Estimated by a model fitted to DFT

Calculations on W at a site normally held by Zr directly beside the In-on-Zr substitution in baddeleyite (ZrO2) with surrogate HSE06 yield a binding energy of the pair in charge state 0 of 0.35 eV.
With ML-predicted HSE06, we obtain for Sn occupying one Al site and an empty N lattice site side by side in w-AlN a binding energy of the complex formed via Sn_Al(0) + v_N(0) → Sn_Al–v_N(0) of 3.15 eV.
Calculations on a nearest-neighbor pair of a lanthanum atom occupying an indium site and silver in place of one indium atom in bixbyite In2O3 with ML-estimated HSE06 yield a binding energy evaluated at the host's own trapped hole's level of 0.1 eV.
Calculations on the nearest-neighbour pair of Cl at a site normally held by O and the Li_Al substitutional defect in corundum (Al2O3) with ML-HSE06 yield a binding energy at E_F = the conduction band's bottom of 1.12 eV.
With ML-predicted HSE06, we obtain for S on Sb's site next to interstitial H in zinc-blende GaSb a binding energy (positive if they attract) (S_Sb(+1) + H_i(+1) → S_Sb–H_i(+2)) of 0.39 eV.
With ML-estimated HSE06, we obtain for an extra O atom between lattice sites and F at a site normally held by O on neighbouring sites in alpha-quartz SiO2 [P3221] a fixed-charge binding energy for F_O(+1) + O_i(-1) → F_O–O_i(0) of 3.35 eV.
With ML-estimated HSE06, we obtain for a complex of Cu on the Ga site and Li on the Ga site in zinc-blende GaAs a binding energy (attraction positive) for Cu_Ga(-1) + Li_Ga(-2) → Cu_Ga–Li_Ga(-3) of -0.38 eV.
With ML-estimated HSE06, we obtain for the 1NN complex of Lu substituting for Zn with a vacancy left by a missing O atom in wurtzite ZnO a complex binding energy, Lu_Zn(+1) + v_O(0) → Lu_Zn–v_O(+1) of -0.18 eV.
With ML-HSE06, we obtain for Sb on Ge's site next to interstitial Cu in diamond-cubic Ge [Fd-3m] a pair binding energy at total charge +2 of -0.32 eV.
Calculations on substitutional Mg on the Si site with an extra Cr atom between lattice sites as its nearest neighbour in diamond cubic Si [Fd-3m] with ML-predicted HSE06 yield a binding energy (positive if they attract) (Mg_Si(-2) + Cr_i(+1) → Mg_Si–Cr_i(-1)) of 1.28 eV.
With ML-estimated HSE06, we obtain for interstitial Li beside Cl on the C site in diamond a reaction energy gain for Cl_C(+1) + Li_i(+1) → Cl_C–Li_i(+2) of 0.63 eV.
With surrogate HSE06, we obtain for the B_Mg-Li_i complex in rock-salt MgO a neutral complex dissociation energy of 1.94 eV.
Calculations on a complex of phosphorus replacing boron and the vanadium interstitial in zinc-blende boron monoarsenide with surrogate HSE06 yield a binding energy (positive if they attract) (P_B(+1) + vanadium_i(0) → P_B–vanadium_i(+1)) of 0.87 eV.
Calculations on S substituting for C paired with Sb substituting for C at nearest-neighbour distance in 3C-SiC [F-43m] with ML-estimated HSE06 yield a binding energy with pair and constituents neutral of -0.6 eV.
Calculations on the Li_Ga-Cr_i pair in InGaZnO4 [P2/m] (an ordered alloy) with estimated HSE06 yield a pair binding energy (Li_Ga(-2) + Cr_i(+3) → Li_Ga–Cr_i(+1)) of 3.55 eV.
Calculations on Cl on O's site next to Ge on Sr's site in tetragonal SrTiO3 [I4/mcm] with ML-estimated HSE06 yield a binding energy (attraction positive) for Cl_O(+1) + Ge_Sr(+2) → Cl_O–Ge_Sr(+3) of 0.33 eV.